crystal  space group  functional  remark  result
amorphous SiO₂/HfO₂ interface modified by an oxide layer of 50 at.% W and 50 at.% Tm on a cation basis  -  ML-r2SCAN meta-GGA  a learned potential made the glass; this method failed a lab check; the HfO2 is largely crystalline  threshold voltage shift -0.103 V
K2U2MoO10  P21/c  ML-r²SCANh  -  ΔHf -2.84 eV per atom
rhombohedral Ba₁₀Te₂Se₃F₁₀  R-3  ML-r2SCAN meta-GGA  -  predicted energy band gap 2.82 eV
orthorhombic MgPt₃Co₂  Cmmm  ML-r2SCAN meta-GGA  -  ΔHf -0.39 eV per atom